Surrogate-model predictions

Compound; Case; Method; Remark; Transition level (−4/−3) above E_v [eV]
ferroelectric orthorhombic HfO₂; Ta_{Hf}–Se_{O} complex; ML-HSE; shallow levels aren't counted; 5.53